Estimated by a model fitted to DFT

1. orthorhombic PdGe(111) deposited on cubic ThO$_{2}$(111): ML-r2SCAN+rVV10 (remark: this method failed a lab check: work of separation) work of separation 0.9 J/m²
2. body-centered cubic K(111) deposited on orthorhombic BaZnOS(001): ML-r2SCAN+rVV10 (remark: this method failed a lab check: work of separation) work of separation 0.56 J/m²
3. hexagonal BN(0001) deposited on cubic Mg$_{2}$Ge(111): ML-r2SCAN+rVV10 work of separation 0.35 J/m²
4. α-Ta(110) deposited on orthorhombic YGe$_{3}$(010): ML-r2SCAN+rVV10 work of separation 4.86 J/m²
5. orthorhombic NiGe(001) deposited on cubic V$_{3}$Ge(100): ML-r2SCAN+rVV10 work of separation 3.41 J/m²
6. hexagonal Be(0001) deposited on β-Co(100): ML-r2SCAN+rVV10 work of separation 4.52 J/m²
7. cubic TaC(100) deposited on tetragonal NaMgAs(001): ML-r2SCAN+rVV10 (remark: this method failed a lab check: work of separation) work of separation 0.56 J/m²
8. hexagonal Hf$_{2}$S(0001) deposited on cubic TiRu(110): ML-r2SCAN+rVV10 work of separation 4.38 J/m²